Read every value below as a machine-learned estimate of what the stated method would give, not as a calculation or measurement. Some random noise has been added.

In the estimated r2SCAN description of the Co_i defect in the interfacial region of HfGe2/Si(110) (remark: an idealized interface), the dopant segregation energy (positive if the dopant prefers the semiconductor interior to every interface site) is -2.1 eV.
Note on one Ti atom in an interstitial position where MoSi2 (MoSi2 type) meets Ge(111) (remark: an idealized interface): energy of segregation (dopant at the optimal interface site minus dopant in the semiconductor) with estimated r2SCAN is -2.5 eV.
With estimated r2SCAN, the interfacial segregation energy for interstitial Cu at the interface of C49-TiSi2 on SiGe(001) (remark: an idealized interface) is about -1.9 eV.
The interfacial segregation energy (energy at the preferred interface site, taking the semiconductor interior as zero) that estimated r2SCAN assigns to Ti at an interstitial site where ReSi meets Si(111) (remark: an idealized interface) is about -1.25 eV.
